Machine-learning estimates for known or invented materials:

Q: What does ML-r2SCAN+rVV10 give for a-Zr-Lu-Al-Ba-O (cation ratio Zr:Lu:Al:Ba = 36:33:24:7) (remark: a learned potential made the glass)?
A: The Young's modulus of elasticity is 118 GPa.

Q: What does ML-r2SCAN+rVV10 give for glassy SiLaOxNy (Si:La = 84:16, O:N = 93:7) (remark: a learned potential made the glass)?
A: The formation energy is -2.94 eV atom⁻¹.

Q: What does ML-RPBE give for a (112)-oriented Pd$_{9}$GaSb$_{2}$ surface (P4/mmm, tetragonal)?
A: The adsorption energy of atomic hydrogen at the GGA-RPBE level is -0.43 eV.

Q: What does ML-r2SCAN with HSE06's shift give for amorphous magnesium-indium-germanium-tellurium (20 at.% Mg, 11 at.% In, 35 at.% Ge and 34 at.% Te) (remark: a learned potential made the glass; this method failed a lab check)?
A: The estimated Tauc gap is 0.76 eV.

Task: estimate the ML-HSE06 result for AuSc2O3F6 (Cm).
Answer: clamped-ion dielectric permittivity ε(∞) 3.21

Task: estimate the ML-r2SCAN result for amorphous gallium-arsenic-selenium (18 at.% Ga, 10 at.% As and 72 at.% Se) (remark: a learned potential made the glass).
Answer: static dielectric constant 11.5

Q: What does ML-r2SCAN give for the (001) surface of K3Na3Ga2As4 (Cm)?
A: The ionization potential (IP) is 2.34 eV.

Task: estimate the ML-r2SCAN+rVV10 with HSE06 band edges result for a cubic RuAl(100)/monoclinic SrAl$_{4}$O$_{7}$(110) stack (remark: this method failed a lab check).
Answer: barrier height Φ$_{Bn}$ 2.01 eV

Q: What does ML-r2SCAN+U give for the (Ta_Ca + Ca_Ta) defect complex in Ca$_{2}$Ta$_{2}$VO$_{8}$ (C2/c, monoclinic) (charge: 0)?
A: The ΔE for site exchange of a nearby atom pair is 2.81 eV.

Task: estimate the ML-r2SCAN result for a (110)-oriented Fe$_{2}$Re$_{3}$ surface (I4/mmm, tetragonal).
Answer: energy of nitrogen adsorption with the regularized-restored SCAN (r²SCAN) functional -1.77 eV

Task: estimate the ML-optB86b-vdW result for SrHgTe$_{2}$ (P3m1, trigonal).
Answer: estimated electronic band gap 0.00 eV

Task: estimate the ML-r2SCAN result for amorphous Fe45Nb36Bi19 oxide (remark: a learned potential made the glass).
Answer: static dielectric constant 22.2

Task: estimate the ML-r2SCAN+rVV10 result for MgAu$_{2}$GeS$_{4}$ (I$\bar{4}$2m, tetragonal) (remark: without LO-TO splitting).
Answer: highest optical phonon frequency at Γ 387 cm^-1

Task: estimate the ML-r2SCAN+rVV10 result for ordered BaSe$_{1.5}$S$_{0.5}$ (P1, triclinic).
Answer: conduction-band effective mass 0.43 m₀

Task: estimate the ML model of a learned potential result for a-Si-Sc-Al-Ta-O (cation ratio Si:Sc:Al:Ta = 49:30:16:5).
Answer: mass per unit volume 3.02 g cm⁻³

Q: What does ML-r2SCAN give for NbMo$_{5}$ (Pmma, orthorhombic)?
A: The plasma frequency ω$_{p}$ is 7.25 eV.